Output of a DFT surrogate for possibly hypothetical materials.

1. ScYSe3 (C2/m), Mg substituting for Y: ML-HSE06 (remark: further charges may be stable) (0/1-) thermodynamic transition level above the valence band edge 0.00 eV